| Compound | Functional | Remark | Valence offset (film less substrate) [eV] |
|---|---|---|---|
| Cc Cu2SiS3(010) covered by I-42d AgGaS2(110) | ML-r2SCAN+rVV10 with HSE06 band edges | - | -0.78 |
| Cmcm InVO4(011) covered by Cmc21 SrBi2Ta2O9(100) | ML-r2SCAN+rVV10 with HSE06 band edges | - | 0.55 |
| R3m InGaZnO4(11-20) on P63/mmc CuScO2(11-22), fit 2 | ML-r2SCAN+rVV10 with HSE06 band edges | - | -1.69 |
| F-43m TiNiSn(110) covered by Pnma Sb2S3(100) | ML-r2SCAN+rVV10 with HSE06 band edges | - | -0.60 |
| P-4m2 InGaSb2(100) [zincblende (110)] covered by I-42d ZnGeP2(110) | ML-r2SCAN+rVV10 with HSE06 band edges | - | -0.53 |
| P42/mnm TiO2(101) covered by Pbam Bi2Al4O9(010) | ML-r2SCAN+rVV10 with HSE06 band edges | - | -0.05 |
| P21/c NdPO4(011) covered by P42/mnm SnO2(101) | ML-r2SCAN+rVV10 with HSE06 band edges | 4f levels left out | 0.36 |
| R-3m KPrO2(10-14) covered by I4/mmm Ca4As2O(001), lattice match 2 | ML-r2SCAN+rVV10 with HSE06 band edges | 4f levels left out | 2.72 |
| R-3m KSmS2(10-14) covered by Fm-3m RbCl(110) | ML-r2SCAN+rVV10 with HSE06 band edges | 4f levels left out | -2.33 |
| P-3m1 TiS2(0001) covered by R-3m YOF(0001) | ML-r2SCAN+rVV10 with HSE06 band edges | - | -1.14 |
| P21/c ZrO2(11-1) on Pm-3m SrTiO3(100) | ML-r2SCAN+rVV10 with HSE06 band edges | - | -0.24 |
| P-3m1 La2O3(0001) on P42/mnm SnO2(100) | ML-r2SCAN+rVV10 with HSE06 band edges | - | 1.01 |
| Cmcm MgSn2O5(001) covered by P-1 CaGe2O5(100) | ML-r2SCAN+rVV10 with HSE06 band edges | - | -0.35 |
| P21/c TaON(100) covered by P-3m1 TiS2(0001) | ML-r2SCAN+rVV10 with HSE06 band edges | - | 1.53 |
| C2/m BaBiO3(111) on F-43m BeSe(110) | ML-r2SCAN+rVV10 with HSE06 band edges | - | 0.09 |
| F-43m InAs(110) covered by F-43m YPtSb(110) | ML-r2SCAN+rVV10 with HSE06 band edges | - | 1.04 |
| I41/a SrMoO4(001) on P4/mmm K2PtCl4(111) | ML-r2SCAN+rVV10 with HSE06 band edges | - | -1.55 |
| P-4m2 AlGaAs2(100) [zincblende (110)] covered by Pm-3m KMgF3(100) | ML-r2SCAN+rVV10 with HSE06 band edges | - | -5.16 |
| Pnma YAlO3(100) covered by Fm-3m NaCl(100) | ML-r2SCAN+rVV10 with HSE06 band edges | - | -0.40 |
| Fm-3m PbSe(100) on Cmcm Gd3NbO7(010) | ML-r2SCAN+rVV10 with HSE06 band edges | 4f levels left out | 1.96 |
| R-3m CdCl2(0001) on F-43m ZnTe(111)B | ML-r2SCAN+rVV10 with HSE06 band edges | - | -4.17 |
| P-3m1 Sm2O2Se(01-11) covered by P21 Te2O5(100) | ML-r2SCAN+rVV10 with HSE06 band edges | 4f levels left out | -2.42 |
| I4/mmm Ba2HfS4(001) covered by Pm-3m Na3OCl(100) | ML-r2SCAN+rVV10 with HSE06 band edges | - | -0.83 |
| Pn-3m SiC2N4(100) covered by Pnma MoO3(100) | ML-r2SCAN+rVV10 with HSE06 band edges | - | -1.35 |